Approximate values from a learned model:

According to ML-r²SCAN+rVV10, a (10-1)-oriented TaO$_4$ surface [C2/c] (from the bulk band edges) has an IP of 7.48 eV.
At the ML-HSE06 level, the (010) surface of C6H4Br3CsN2O3 [P21/m] (from the bulk band edges) shows an IP of 6.20 eV.
According to ML-HSE06, a (101)-oriented ordered Zn$_{0.75}$Hg$_{0.25}$Ga$_2$Se$_{0.5}$S$_{1.5}$ surface [I-42m] (from the bulk band edges) has an IP of 5.52 eV.
At the ML-HSE06 level, a (010)-oriented BaOF surface [P-1] (from the bulk band edges) shows an IP of 4.84 eV.
At the ML-r²SCAN level, the (010) surface of Ir2Ge2S7 [P21/c] (from the bulk band edges) shows an IP of 5.93 eV.
At the ML-r²SCAN level, the (010) surface of Y2Ag3ScS6 [C2/m] (from the bulk band edges) shows an IP of 5.65 eV.
At the ML-r²SCAN level, the (01-1) surface of CuWSe4 [P-1] (from the bulk band edges) shows an IP of 5.29 eV.
At the ML-r²SCAN level, the (010) facet of BaSbO$_2$(PO$_4$) [P2$_1$/c] (from the bulk band edges) shows an IP of 7.31 eV.
At the ML-r²SCAN+rVV10 level, the (001) surface of Zn2Sn2AsP3 [C2] (from the bulk band edges) shows an IP of 4.75 eV.
According to ML-r²SCAN, a (001)-oriented Ca$_8$Ti$_3$Sb$_4$O$_{24}$ surface [P4/nmm] (from the bulk band edges) has an IP of 5.23 eV.
According to ML-r²SCAN+rVV10, a (010)-oriented Ca$_2$ScAlO$_5$ surface [Ima2] (from the bulk band edges) has an IP of 6.38 eV.
At the ML-r²SCAN+rVV10 level, a (312)-oriented In$_2$SnTe$_4$ surface [I-4] (from the bulk band edges) shows an IP of 4.91 eV.
According to ML-r²SCAN, a (21-30)-oriented Zn$_2$Sn$_3$O$_8$ surface [P6$_3$mc] (from the bulk band edges) has an IP of 7.13 eV.
According to ML-r²SCAN, a (11-26)-oriented La$_3$Th$_3$PaO$_{13}$ surface [R-3] (from the bulk band edges) has an IP of 5.69 eV.
According to ML-HSE06, a (111)-oriented RuSiO$_6$ surface [P2$_1$/c] (from the bulk band edges) has an IP of 9.18 eV.
According to ML-r²SCAN, a (21-32)-oriented TlZnSiAuSe$_2$S$_2$ surface [P6mm] (from the bulk band edges) has an IP of 5.75 eV.
According to ML-HSE06, a (100)-oriented LiBeN surface [Cmce] (from the bulk band edges) has an IP of 3.67 eV.
According to ML-HSE06, a (0001)-oriented Mg$_2$Ti$_7$O$_{16}$ surface [R-3] (from the bulk band edges) has an IP of 7.72 eV.
According to ML-r²SCAN, WCoLa3O6S3 (10-10) [No. 176] (from the bulk band edges) has an IP of 5.23 eV.
According to ML-HSE06, the (10-10) surface of LaInO3 [P63/mmc] (from the bulk band edges) has an IP of 6.31 eV.
According to ML-r²SCAN, a (010)-oriented TiOSe surface [Pnnm] (from the bulk band edges) has an IP of 6.04 eV.
At the ML-r²SCAN level, a (001)-oriented SrIn$_2$As$_2$ surface [P2/m] (from the bulk band edges) shows an IP of 3.75 eV.
According to ML-r²SCAN, a (001)-oriented CaHgTi$_2$O$_6$ surface [Cmcm] (from the bulk band edges) has an IP of 5.95 eV.
At the ML-HSE06 level, a (001)-oriented MgNi$_4$O$_5$(O$_2$)$_2$ surface [Cmmm] (from the bulk band edges) shows an IP of 7.57 eV.
According to ML-r²SCAN, a (10-1)-oriented LiYO$_2$ surface [C2/c] (from the bulk band edges) has an IP of 5.20 eV.
At the ML-HSE06 level, a (001)-oriented MgCdWSe$_3$S surface [C2/m] (from the bulk band edges) shows an IP of 5.35 eV.
At the ML-r²SCAN level, a (010)-oriented Cs$_4$Te$_2$Ge$_6$·6H$_2$O surface [P2$_1$/c] (from the bulk band edges) shows an IP of 4.62 eV.
At the ML-HSE06 level, the (02-21) surface of Li2SrGeO4 [P3121] (from the bulk band edges) shows an IP of 6.88 eV.
At the ML-HSE06 level, the (11-1) surface of Cs2GeSi [C2/c] (from the bulk band edges) shows an IP of 2.32 eV.
At the ML-r²SCAN level, the (210) surface of KAcGe [Pnma] (from the bulk band edges) shows an IP of 2.78 eV.
At the ML-HSE06 level, a (112)-oriented NiTeO$_4$ surface [Cmcm] (from the bulk band edges) shows an IP of 8.81 eV.
According to ML-HSE06, a (010)-oriented Zn$_3$SbBr$_3$ surface [Pm] (from the bulk band edges) has an IP of 5.57 eV.